| Compound | Space group | System | Method | Remark | Result |
|---|---|---|---|---|---|
| Cs₂UO₂(P₂O₇) | Pmmn, no. 59 | vanadium substituting for uranium | ML-r²SCAN with HSE06 band edges | further charges may be stable | transition level ε(+/0) measured from the VBM 1.10 eV |
| MgZnTe₂ | P3m1, no. 156 | - | ML-r²SCAN+rVV10 | - | effective mass of a hole (m*h) 0.86 m0 |
| Y₃Sr₃Ag₂Au | P-62m, no. 189 | - | ML-r2SCAN | - | formation energy from the elements -0.28 eV per atom |
| TiB₁₂ | Fm-3m, no. 225 | - | ML-r2SCAN | - | αV/3 at room temperature 5.8 ppm/°C |
| CaBr₂(010)/ZnIn₂Te₄(100) heterostructure | - | - | ML-r²SCAN+rVV10 with HSE06 band edges | - | valence-band edge of the film above that of the substrate -1.95 eV |
| wurtzite lithium chloride | - | - | ML-r²SCAN+rVV10 | - | shear modulus 8.9 GPa |
| Os₅GaGe₂ | I4/mmm, no. 139 | - | ML-r²SCAN, quasi-harmonic to first order | - | r²SCAN orientation-averaged coefficient of linear thermal expansion at room temperature 8.0 ppm/°C |
| Ti₆Ru₇Al₁₆ | Fm-3m, no. 225 | neutral aluminum monovacancy, Al-rich growth conditions | ML-r2SCAN | - | energy of formation 2.12 eV |
| 4H-SiC(0001) contacted by Ti₂AlC | - | - | ML-r2SCAN | - | interfacial energy per unit area (γ_int) -1.07 J m⁻² |
| Ba₃Y₂Cu₂PtO₁₀ | C2/m, no. 12 | - | ML-HSE06 | - | clamped-ion dielectric permittivity ε(∞) 4.29 |
| LaIF₂ | R-3m, no. 166 | - | ML-r²SCAN+rVV10 | - | shear modulus 21.6 GPa |
| melt-quenched amorphous Fe₅₈Al₁₇Co₁₄B₁₁ (at.%) | - | - | ML-r2SCAN | a learned potential made the glass; the modulus is about 15% above a fully relaxed glass's | Young's modulus E 151 GPa |